Estimates, from a fitted model

# ML-estimated energy of formation [eV/atom]; ML-estimated thermal conductivity [W/(m K)]
Co₃Hf, -0.31 31.1
Al₄Si₃, -0.04 8.2
KO₁₂P₄Rh, -2.2 2.62
P2₁/m HfO₅Se, -2.1 4.57
Rb₂Se₂TaTe₂Tl, -0.9 0.436
H₄O₄ReV, -1.3 2.98
ordered Rb₀.₅Na₀.₅Br, -1.9 1.43
P6₃/mcm Ge₃Sc₅, -1.0 3.45